Predictions of a model fitted to DFT

Calculations on tetragonal Sr₂PdAu₃Sb₄ in #115 with ML-DFT-r2SCAN yield a Drude plasma frequency of 3.92 eV. With ML-DFT-r2SCAN, we obtain for CuSbNi4 in F-43m a Drude plasma frequency of 4.21 eV. With ML-r2SCAN+rVV10, we obtain for orthorhombic BaLa₂InS in #62 a Drude plasma frequency of 1.66 eV. With ML-DFT-r2SCAN, we obtain for orthorhombic Hf₅MgZn₂Cu₂ in #47 a Drude plasma frequency of 2.83 eV. Calculations on tetragonal Ta₃Rh₂Ni₄ in #139 with ML-r2SCAN, from the Fermi surface yield an average plasma frequency of 3.26 eV. With ML-DFT-r2SCAN, we obtain for tetragonal Sc₄Zn₄CuCS₆ in #99 a Drude plasma frequency of 2.96 eV. Calculations on rhombohedral PrY₂Mg₃Ga₆Pt₁₂ in #148 with ML-DFT-r2SCAN yield a Drude plasma frequency of 3.49 eV. With ML-DFT-r2SCAN, we obtain for hexagonal SrIr₆SiSb₃ in #187 a Drude plasma frequency of 3.08 eV. Calculations on Mn8CoNiPt6 in Cmmm with ML-DFT-r2SCAN yield a Drude plasma frequency of 3.34 eV. With ML-DFT-r2SCAN, we obtain for tetragonal Zr₆Sc₅Ag₂Sb₅ in #99 a Drude plasma frequency of 2.71 eV. Calculations on monoclinic Ti₄TaMo in #12 with ML-DFT-r2SCAN yield a Drude plasma frequency of 3.49 eV. Calculations on tetragonal ZrNi₂Al₅ in #139 with ML-DFT-r2SCAN yield a Drude plasma frequency of 4.12 eV. Calculations on Y3AgIn3Ge2 in P-62m with ML-DFT-r2SCAN yield a Drude plasma frequency of 3.32 eV. Calculations on tetragonal Rh₈Ge in #139 with ML-DFT-r2SCAN yield a Drude plasma frequency of 4.67 eV. With ML-DFT-r2SCAN, we obtain for Mn3V3N4 in Pmn21 a Drude plasma frequency of 2.17 eV. Calculations on monoclinic LiNiSn in #11 with ML-DFT-r2SCAN yield a Drude plasma frequency of 4.74 eV.